Q: What does ML-r²SCAN give for the (150) surface of ZrSiO [Cmcm]?
A: The surface formation energy is 1.0 J/m2.

Task: estimate the ML-r2SCAN+rVV10 result for trigonal Rb14Gd7Y7MgBe4S33 [P-3m1].
Answer: hole mass 1.6 m₀

Q: What does ML-r2SCAN+rVV10 with HSE06 band edges give for Rh(001) on YVO4(110) (zircon structure)?
A: The n-SBH is 0.7 eV.

Task: estimate the ML-r2SCAN+rVV10 result for orthorhombic Nb4P3N(013) surface [Pmm2].
Answer: work function 4.2 eV

Q: What does ML-r2SCAN+rVV10 with HSE06 band edges give for K(110) on TiO2-ended BaTiO3(001) (cubic perovskite structure)?
A: The n-SBH is -0.3 eV.

Q: What does ML-HSE give for trigonal Ba3Lu2ScF15 [P3m1]?
A: The estimated VBM–CBM gap is 8.9 eV.

Q: What does ML-GGA-PBEsol give for triclinic Mg6ScIn3CoSb8 [P-1]?
A: The intrinsic resistivity at 300 K is 105 μΩ-cm.

Task: estimate the ML-r²SCAN result for a-Ni41Zr30Fe17B12 (remark: a learned potential made the glass).
Answer: mass density 7.5 g/cm3